Estimates from a network trained on simulations for materials that may not exist (not calculations)

We ran ML-RPBE on a (100)-oriented Au₅Si surface (space group Pmmm) and found that its work function is 4.8 eV.

When a (131)-oriented ThRuC₂ surface (space group Amm2) is calculated with ML-r²SCAN+rVV10, the work function is 3.3 eV.

When the (114) surface of Al3NiAgPt (space group I4/mmm) is calculated with ML-DFT (r2SCAN), the work function is 4.7 eV.

We ran ML-DFT (r2SCAN) on the (20-21) surface of Ta8PtGa2Mg (space group P-6m2) and found that its work function is 4.1 eV.

We ran ML-DFT (r2SCAN) on the (110) surface of InIr (space group Pm-3m) and found that its work function is 4.8 eV.

When a (001)-oriented GdZn₃ surface (space group Pnma) is calculated with ML-DFT (r2SCAN), the work function is 3.4 eV.

We ran ML-DFT (r2SCAN) on the (110) surface of ZrBeNi2B9 (space group I4/mmm) and found that its work function is 4.6 eV.

We ran ML-DFT (r2SCAN) on a (110)-oriented ZnRhB₂ surface (space group Fm-3m) and found that its work function is 4.6 eV.

We ran ML-r²SCAN+rVV10 on the (110) surface of Mn3Ge (space group Pm-3m) and found that its work function is 4.0 eV.

We ran ML-DFT (r2SCAN) on a (110)-oriented FeIn surface (space group P4/mmm) and found that its work function is 4.2 eV.

When the (103) surface of LaSc2PdH8 (space group P42/mmc) is calculated with ML-DFT (r2SCAN), the work function is 3.1 eV.

We ran ML-DFT (PBEsol) on a (001)-oriented Hf₃Zr₃Mn₄Fe₂ surface (space group Fmm2) and found that its work function is 3.7 eV.

We ran ML-DFT (r2SCAN) on a (001)-oriented AgCo₂ surface (space group Cmcm) and found that its work function is 4.3 eV.

When a (011)-oriented DyCo₃P₂ surface (space group Pmmn) is calculated with ML-DFT (r2SCAN), the work function is 3.6 eV.

When a (20-21)-oriented Ti₄GeB₄N surface (space group P6₃/mmc) is calculated with ML-DFT (r2SCAN), the work function is 4.0 eV.

We ran ML-DFT (r2SCAN) on a (120)-oriented Mg₂CoIrAs₂ surface (space group Ibam) and found that its work function is 4.0 eV.